Properties predicted by machine learning for known or invented materials (not first-principles results):

When ErHO (P4/nmm) (at 300 K) is calculated with ML-r2SCAN, the median group velocity of heat-carrying phonons is 2.70 km s⁻¹.
We ran ML-r2SCAN+U+rVV10 on Ag2MnI4 (C2221) (at 300 K) and found that its median group velocity of heat-carrying phonons is 1.059 km s⁻¹.